* C10H12CrSbO6S in P1: ML-HSE06 estimated energy band gap 3.8 eV